Machine-learning estimates for possibly hypothetical materials (not calculations)

CsB5O8 (Pnma), neutral O vacancy, O-rich; ML-r2SCAN; ΔE<sub>f</sub> 6.01 eV
Nb1 Si2 Zr1 (Pmn2<sub>1</sub>), neutral missing silicon atom, at the Si-rich extreme; ML-r2SCAN; ΔE<sub>f</sub> 2.16 eV
Bi2O2(MoO4) (C2/c), neutral Bi vacancy, Bi-rich; ML-r2SCAN; ΔE<sub>f</sub> 5.87 eV
LaSe (lanthanum monoselenide) (Fm-3m), neutral missing selenium atom, at the Se-rich extreme; ML-r²SCAN+rVV10; ΔE<sub>f</sub> 5.10 eV
Fe2 Si2 Zr1 (I4/mmm), neutral missing zirconium atom, at the Zr-rich extreme; ML-r2SCAN; ΔE<sub>f</sub> 4.32 eV
Dy6 O12 Os1 (R-3), neutral missing osmium atom, at the Os-rich extreme; ML-r2SCAN; ΔE<sub>f</sub> 8.24 eV
VP3O9 (P21/c), neutral V vacancy, V-rich; ML-r²SCAN+U; ΔE<sub>f</sub> 9.39 eV
Au8 Pd2 Pt1 (C2/m), neutral missing platinum atom, at the Pt-rich extreme; ML-r2SCAN; ΔE<sub>f</sub> 0.58 eV
Ba2ScWO5N (I4mm), neutral O vacancy, O-rich; ML-r2SCAN; ΔE<sub>f</sub> 5.81 eV
Ag2 Cd1 Zn5 (Cmcm), neutral missing silver atom, at the Ag-rich extreme; ML-r2SCAN; ΔE<sub>f</sub> 0.35 eV
Hg1 Mg2 S3 (Imm2), neutral missing sulfur atom, at the S-rich extreme; ML-r²SCAN+rVV10; ΔE<sub>f</sub> 2.50 eV
As1 Bi2 (C2/m), neutral missing bismuth atom, at the Bi-rich extreme; ML-r2SCAN; ΔE<sub>f</sub> 0.70 eV
C3 Ga3 Ti2 V3 Zr1 (Cmc2<sub>1</sub>), neutral missing carbon atom, at the C-rich extreme; ML-r2SCAN; ΔE<sub>f</sub> 2.97 eV
Ni1 O6 Sr2 Te1 (P-1), neutral missing oxygen atom, at the O-rich extreme; ML-r2SCAN; ΔE<sub>f</sub> 3.42 eV
Ca4 Mg1 S5 (I4/m), neutral missing sulfur atom, at the S-rich extreme; ML-r2SCAN; ΔE<sub>f</sub> 5.16 eV
Ba1 Na2 Si2 (I4<sub>1</sub>/amd), neutral missing silicon atom, at the Si-rich extreme; ML-r2SCAN; ΔE<sub>f</sub> 1.44 eV
Tl3OCl (P63/mmc), neutral O vacancy, O-rich; ML-r2SCAN; ΔE<sub>f</sub> 3.40 eV
O12 S1 Te2 W1 (P-1), neutral missing oxygen atom, at the O-rich extreme; ML-r2SCAN; ΔE<sub>f</sub> 1.59 eV
C5 Ta4 Ti1 (R-3m), neutral missing tantalum atom, at the Ta-rich extreme; ML-r2SCAN; ΔE<sub>f</sub> 3.88 eV
Ru1 Sn2 (I4/mcm), neutral missing tin atom, at the Sn-rich extreme; ML-r2SCAN; ΔE<sub>f</sub> 1.53 eV
K2Cr2SnO6 (C2/m), neutral O vacancy, O-rich; ML-r²SCAN+U; ΔE<sub>f</sub> 5.02 eV
Sb6 Y5 Zr1 (C2/m), neutral missing antimony atom, at the Sb-rich extreme; ML-r2SCAN; ΔE<sub>f</sub> 3.63 eV
Nb4 Pt1 Te1 (P2<sub>1</sub>/m), neutral missing platinum atom, at the Pt-rich extreme; ML-r2SCAN; ΔE<sub>f</sub> 3.46 eV
Ag1 In1 Se3 Zn1 (I-42d), neutral missing selenium atom, at the Se-rich extreme; ML-r²SCAN+rVV10; ΔE<sub>f</sub> 2.24 eV
MnPtAu2 (I4/mmm), neutral Au vacancy, Au-rich; ML-r2SCAN; ΔE<sub>f</sub> 0.97 eV
Zn<sub>2</sub>SnO<sub>4</sub> (dizinc stannate) (R-3), neutral missing tin atom, at the Sn-rich extreme; ML-r2SCAN; ΔE<sub>f</sub> 9.43 eV
Hf2Ti2GeSi (P4mm), neutral Ti vacancy, Ti-rich; ML-r2SCAN; ΔE<sub>f</sub> 2.65 eV
B2 Co5 Ge3 Ni2 Sc1 (P4/nmm), neutral missing scandium atom, at the Sc-rich extreme; ML-r2SCAN; ΔE<sub>f</sub> 3.30 eV
O4 V1 Y2 (P2/m), neutral missing oxygen atom, at the O-rich extreme; ML-r²SCAN+U; ΔE<sub>f</sub> 6.61 eV
Li1 O4 P1 Si1 (Cmcm), neutral missing oxygen atom, at the O-rich extreme; ML-r²SCAN+U; ΔE<sub>f</sub> 4.80 eV
Ga5 Sc4 Ti1 (C2/m), neutral missing gallium atom, at the Ga-rich extreme; ML-r2SCAN; ΔE<sub>f</sub> 1.66 eV
Al1 Am14 I24 Ru1 (P1), neutral missing americium atom, at the Am-rich extreme; ML-r²SCAN+rVV10; ΔE<sub>f</sub> 1.46 eV